Q: What does ML-r2SCAN+rVV10 give for triclinic H<sub>8</sub>C<sub>4</sub>N<sub>7</sub>O<sub>4</sub> (P-1)?
A: The estimated E<sub>g</sub> is 2.06 eV.

Task: estimate the ML-DFT (r2SCAN) result for Zr<sub>3</sub>Si<sub>2</sub> on a GaN(10-10) substrate.
Answer: γ<sub>int</sub> 0.58 J/m²

Task: estimate the ML-HSE06 + spin-orbit coupling result for In0.75Al0.25As/In0.625Al0.375As0.875P0.125 on InP(001) (remark: this method failed a lab check).
Answer: conduction band offset (In<sub>0.625</sub>Al<sub>0.375</sub>As<sub>0.875</sub>P<sub>0.125</sub> relative to In<sub>0.75</sub>Al<sub>0.25</sub>As) 0.22 eV

Task: estimate the ML-DFT (r2SCAN) result for a dilute V dopant in body-centered tetragonal In.
Answer: solution enthalpy referenced to the pure solute element 0.76 eV

Q: What does ML-DD-r2SCANH with spin-orbit coupling give for monoclinic ZrZnRb<sub>2</sub>SeS<sub>3</sub> (Cm)?
A: The estimated E<sub>g</sub> is 2.24 eV.

Task: estimate the ML-r2SCAN+rVV10 result for single-layer ZrNCl contacted by ZrTe<sub>2</sub>.
Answer: unrelaxed interfacial cleavage energy 0.21 J/m²

Task: estimate the ML-r2SCAN+rVV10 result for Ia-3d Y3Al5O12(110) on I-42d CuGaS2(110) (remark: this method failed a lab check).
Answer: W<sub>sep</sub> 1.45 J/m²

Task: estimate the ML-HSE06 + spin-orbit coupling result for the Al<sub>0.625</sub>Ga<sub>0.375</sub>As<sub>0.3125</sub>P<sub>0.6875</sub>/Al<sub>x</sub>Ga<sub>1−x</sub>P (x = 0.3125) heterojunction on a (110) AlAs<sub>0.375</sub>P<sub>0.625</sub> substrate (remark: this method failed a lab check).
Answer: conduction band offset (Al<sub>0.3125</sub>Ga<sub>0.6875</sub>P relative to Al<sub>0.625</sub>Ga<sub>0.375</sub>As<sub>0.3125</sub>P<sub>0.6875</sub>) 0.10 eV

Task: estimate the ML-r2SCAN with HSE06 band edges result for Ir on Sn's site in SnTa2O6 (C2/c) (remark: further charges may be stable).
Answer: (0/−1) thermodynamic transition level above the valence band edge 1.75 eV

Task: estimate the ML-DFT (r2SCAN) result for K4V2Pb3O12 (C2) (remark: without LO-TO splitting).
Answer: highest phonon wavenumber at q = 0 (without LO–TO splitting) 858 cm⁻¹

Q: What does ML-r2SCAN with HSE06 band edges give for Ta<sub>5</sub>Si<sub>3</sub> on a Ga<sub>2</sub>AsSb(110) substrate (remark: this method failed a lab check)?
A: The φ<sub>Bn</sub> is 0.08 eV.

Task: estimate the ML-DFT (r2SCAN) result for the a-HfO<sub>2</sub>/BePt interface (remark: a learned potential made the glass; this method failed a lab check).
Answer: gate electrode EWF 4.11 eV